Ba4ZnCd3Ga2Cu4Au6 [P-1] by ML-DFT (r2SCAN) -> daylight transmittance of a 10 nm film 32.1 %
LaTi6P4 [P-6m2, No. 187] by ML-DFT (r2SCAN) -> daylight transmittance of a 10 nm film 25.9 %
Y2Ir3CuGe4 [P-4m2, No. 115] by ML-DFT (r2SCAN) -> daylight transmittance of a 10 nm film 41.3 %
TaPdSi [Pnma] by ML-DFT (r2SCAN) -> daylight transmittance of a 10 nm film 22.7 %
SrIr12P6 [R-3m, No. 166] by ML-DFT (r2SCAN) -> daylight transmittance of a 10 nm film 21.0 %
Ti4CdB6 [P-6m2] by ML-DFT (r2SCAN) -> daylight transmittance of a 10 nm film 25.1 %
Y5Fr4F [Immm] by ML-DFT (r2SCAN) -> daylight transmittance of a 10 nm film 41.3 %
LaMgCuGa [F-43m, No. 216] by ML-DFT (r2SCAN) -> daylight transmittance of a 10 nm film 23.0 %